Estimated by a model fitted to DFT

{"compound": "m-HfO2", "system": "Mn on the Hf site paired with Sr in place of one Hf atom", "method": "ML-HSE06", "binding energy (positive if they attract) (Mn_Hf(-3) + Sr_Hf(-2) → Mn_Hf–Sr_Hf(-5)) [eV]": -1.14}
{"compound": "4H-SiC", "system": "one Zn atom in place of a host Si atom paired with one H atom in place of a host C atom at nearest-neighbour distance", "method": "ML-HSE06", "remark": "shallow levels aren't counted", "ε(-1/-2) above the valence band maximum [eV]": 2.05}